Surrogate-model predictions

At the estimated r2SCAN+rVV10 level, the tetragonal In(110)/hexagonal TaSi₂(101̄0) interface shows a work of interfacial separation of 2.03 J/m².
According to estimated r2SCAN+rVV10, P6/mmm YGa2(0001) on Im-3m Ta(110) has a work of interfacial separation of 3.4 J/m².
At the estimated r2SCAN+rVV10 level, the orthorhombic YSi(010)/tetragonal BaTe₂(100) interface (remark: this method failed a lab check: work of separation) shows a work of interfacial separation of 1.5 J/m².
At the estimated r2SCAN+rVV10 level, P63/mmc NiAs(10-10) on Pm-3n V3Si(100) shows a work of interfacial separation of 3.3 J/m².
At the estimated r2SCAN+rVV10 level, the hexagonal Pt₂Ge(101̄1)/orthorhombic P(010) interface (remark: this method failed a lab check: work of separation) shows a work of interfacial separation of 1.52 J/m².
According to estimated r2SCAN+rVV10, Cmcm ScGe(001) on P6/mmm TaB2(0001) has a work of interfacial separation of 3.34 J/m².
According to estimated r2SCAN+rVV10, the tetragonal Cs₂HgO₂(001)/orthorhombic PbCl₂(100) interface has a work of interfacial separation of 0.2 J/m².
According to estimated r2SCAN+rVV10, Pnma PtSi(101) on R-3m Ba2NF(0001) (remark: this method failed a lab check: work of separation) has a work of interfacial separation of 1.03 J/m².
According to estimated r2SCAN+rVV10, the hexagonal NiSb(101̄1)/orthorhombic Rb₂S₃(110) interface (remark: this method failed a lab check: work of separation) has a work of interfacial separation of 0.92 J/m².
At the estimated r2SCAN+rVV10 level, the cubic HfC(100)/cubic ZrN(100) interface shows a work of interfacial separation of 4.12 J/m².
According to estimated r2SCAN+rVV10, the cubic InSb(110)/cubic NaCl(100) interface has a work of interfacial separation of 0.17 J/m².
According to estimated r2SCAN+rVV10, P4/nmm TaMoN(001) on Pnma NaMgF3(101) (remark: this method failed a lab check: work of separation) has a work of interfacial separation of 0.78 J/m².
According to estimated r2SCAN+rVV10, Pm-3m NdHg(100) on Fm-3m TaC(100) has a work of interfacial separation of 2.08 J/m².
According to estimated r2SCAN+rVV10, the La(001)–K-terminated cubic perovskite-structured KMgF₃(001) interface (remark: this method failed a lab check: a work of adhesion's change between two substrates) has a work of separation (WoS) of 0.41 J/m².
According to estimated r2SCAN+rVV10, the hexagonal Zn(0001)/rhombohedral TeO₃(011̄2) interface (remark: this method failed a lab check: work of separation) has a work of interfacial separation of 2.94 J/m².
According to estimated r2SCAN+rVV10, the cubic TaRuSb(110)/cubic Ca₃BiN(110) interface has a work of interfacial separation of 1.15 J/m².
According to estimated r2SCAN+rVV10, I41md NbP(001) on Fm-3m NiSi2(111) has a work of interfacial separation of 4.06 J/m².
At the estimated r2SCAN+rVV10 level, the cubic Ag(100)/rhombohedral CdCN₂(011̄2) interface (remark: this method failed a lab check: work of separation) shows a work of interfacial separation of 0.81 J/m².
At the estimated r2SCAN+rVV10 level, the cubic LaB₆(111)/hexagonal CuS(0001) interface shows a work of interfacial separation of 1.32 J/m².
At the estimated r2SCAN+rVV10 level, the orthorhombic ZrSi₂(010)/cubic Cu(111) interface shows a work of interfacial separation of 3.22 J/m².
At the estimated r2SCAN+rVV10 level, Fm-3m Co2MnSi(211) on I4/mmm K2MgH4(001) (remark: this method failed a lab check: work of separation) shows a work of interfacial separation of 0.93 J/m².
At the estimated r2SCAN+rVV10 level, the cubic Ag(100)/cubic LuRh₂(110) interface shows a work of interfacial separation of 2.62 J/m².
At the estimated r2SCAN+rVV10 level, the hexagonal ThIr₅(0001)/hexagonal GaS(0001) interface (remark: this method failed a lab check: work of separation) shows a work of interfacial separation of 1.44 J/m².
According to estimated r2SCAN+rVV10, the orthorhombic Ca₃AsN(110)/trigonal Nd₂O₂Se(0001) interface has a work of interfacial separation of 0.86 J/m².
At the estimated r2SCAN+rVV10 level, Fm-3m NiSi2(111) on Pm-3m PaIr3(111) shows a work of interfacial separation of 3.56 J/m².
At the estimated r2SCAN+rVV10 level, P63/mmc Nb2AlC(10-10) on P42/mnm MgF2(100) (remark: this method failed a lab check: work of separation) shows a work of interfacial separation of 0.65 J/m².
At the estimated r2SCAN+rVV10 level, Pm-3m Ni3Si(100) on P-3m1 Ni2In3(01-11) shows a work of interfacial separation of 3.14 J/m².
At the estimated r2SCAN+rVV10 level, the cubic LaS(100)/tetragonal Hf₃Te₂(001) interface shows a work of interfacial separation of 0.79 J/m².
According to estimated r2SCAN+rVV10, the hexagonal YGa₂(0001)/orthorhombic V₃B₄(001) interface has a work of interfacial separation of 3.27 J/m².
According to estimated r2SCAN+rVV10, the hexagonal RhTe(101̄0)/tetragonal LaCuOSe(102) interface (remark: this method failed a lab check: work of separation) has a work of interfacial separation of 0.52 J/m².
At the estimated r2SCAN+rVV10 level, the cubic BaF₂(110)/orthorhombic GdGaO₃(001) interface shows a work of interfacial separation of 1.1 J/m².
According to estimated r2SCAN+rVV10, Fd-3m ZnGa2O4(110) on Imma NiFe2O4(100) [spinel (110)] has a work of interfacial separation of 4.16 J/m².